Estimates from a network trained on simulations (not calculations)

Task: estimate the ML-r2SCAN result for AuSrGeS3 (space group Cmcm).
Answer: estimated energy band gap 0.00 eV

Task: estimate the ML-HSE06 result for a N-for-O substitution (NO) in MgSeO4 (space group Cmcm) (remark: further charges may be stable).
Answer: acceptor level (1-/0) above E_v 2.90 eV